Values estimated by a neural network for known or invented materials:

C27H41NO8S [No. 1], (110) surface plane | ML-r2SCAN+rVV10 | IP: 5.50 eV
C9H8CuN4O3 [No. 2], (001) surface plane | ML-DFT-r2SCAN | IP: 5.74 eV
KCs2NbS4 [No. 40], (010) surface plane | ML-r2SCAN+rVV10 | IP: 4.50 eV
Fr4InSb3 [No. 4], (10-1) surface plane | ML-DFT-r2SCAN | IP: 2.22 eV
OsAl3 [P42/mnm], (110) surface | ML-DFT-r2SCAN | IP: 4.43 eV
KNaMoSe4 [P3m1], (11-20) surface | ML-DFT-r2SCAN | IP: 5.38 eV
RbLa15Mg7HgTe31 [P1], (100) surface | ML-r2SCAN+rVV10 | IP: 4.95 eV
SrLi2YAl2N5O11 [P21/c], (100) surface | ML-DFT-r2SCAN | IP: 5.79 eV
Ag3ScGeO5 [P-1], (001) surface | ML-DFT-r2SCAN | IP: 5.30 eV
Br2SeS2O2 [No. 8], (001) surface plane | ML-r2SCAN+rVV10 | IP: 6.41 eV
Ca3SrO4 [No. 12], (31-1) surface plane | ML-DFT-r2SCAN | IP: 4.06 eV
SrCoTi2O6 [No. 31], (111) surface plane | ML-r2SCAN+U | IP: 5.45 eV
MgPTe2 [I-42d], (112) surface | ML-DFT-r2SCAN | IP: 5.14 eV
Ba3La2Sb4 [No. 15], (101) surface plane | ML-DFT-r2SCAN | IP: 3.44 eV
La3MnFeS7 [No. 173], (11-20) surface plane | ML-r2SCAN+rVV10 | IP: 3.98 eV
MgCd2S3 [No. 36], (310) surface plane | ML-DFT-r2SCAN | IP: 6.53 eV
Zn4SiS6 [No. 9], (010) surface plane | ML-DFT-r2SCAN | IP: 6.31 eV
Sc3YO6 [R-3], (21-34) surface | ML-DFT-r2SCAN | IP: 5.14 eV
Ce2GeO4Br2 [Pnma], (010) surface | ML-DFT-r2SCAN | IP: 4.77 eV
SnSeTe [No. 14], (010) surface plane | ML-r2SCAN+rVV10 | IP: 5.53 eV
MoOCl3 [P21/c], (100) surface | ML-DFT-r2SCAN | IP: 7.43 eV
ZnZrN2 [No. 166], (10-14) surface plane | ML-r2SCAN+rVV10 | IP: 4.29 eV
SrTi2O6 [Cmcm], (110) surface | ML-r2SCAN+rVV10 | IP: 5.86 eV
IrAsP [No. 14], (011) surface plane | ML-DFT-r2SCAN | IP: 5.32 eV